A fitted model's guesses for known or invented materials (not calculations):

Crystal	Theory	Schottky barrier height for electrons [eV]
wurtzite-type ZnO(112̄0) with a Rh(001) overlayer	ML-r2SCAN+rVV10 with HSE06 band edges	0.4
orthorhombic perovskite-type CaTiO₃(100) with a CoAl(110) overlayer	ML-r2SCAN+rVV10 with HSE06 band edges	0.1
Pd(111) on CaWO4(112) (scheelite structure)	ML-r2SCAN+rVV10 with HSE06 band edges	2.0
ZrO₂(100) (polar orthorhombic hafnia type) with an AgMg(110) overlayer	ML-r2SCAN+rVV10 with HSE06 band edges	1.0
rutile-type SnO₂(101) with a CuAu(101) overlayer	ML-r2SCAN+rVV10 with HSE06 band edges	0.1
β-NaFeO2-type LiGaO₂(010) with a Bi(0001) overlayer	ML-r2SCAN+rVV10 with HSE06 band edges	1.7
TiO₂(100) (rutile type) with a CoAl(110) overlayer	ML-r2SCAN+rVV10 with HSE06 band edges	0.3
β-YF3-type YF₃(001) with an Ir(111) overlayer	ML-r2SCAN+rVV10 with HSE06 band edges	5.1
rock salt-type BaO(110) with a Pt(001) overlayer	ML-r2SCAN+rVV10 with HSE06 band edges	1.3
Sr-terminated orthorhombic perovskite-type SrZrO₃(101) with a Pt₃Sn(111) overlayer	ML-r2SCAN+rVV10 with HSE06 band edges	2.3
rock salt-type ScN(001) with a CuPd(110) overlayer	ML-r2SCAN+rVV10 with HSE06 band edges	0.1
fluorite-type ThO₂(110) with a Bi(0001) overlayer	ML-r2SCAN+rVV10 with HSE06 band edges	4.3
fluorite-type BaF₂(110) with an Au(001) overlayer	ML-r2SCAN+rVV10 with HSE06 band edges	4.9
A-type sesquioxide-type La₂O₃(0001) with a NiAl(110) overlayer	ML-r2SCAN+rVV10 with HSE06 band edges	2.0
wurtzite-type ZnO(101̄0) with a Pt(001) overlayer	ML-r2SCAN+rVV10 with HSE06 band edges	0.7
K-terminated cubic perovskite-type KMgF₃(001) with a Ta(110) overlayer	ML-r2SCAN+rVV10 with HSE06 band edges	2.9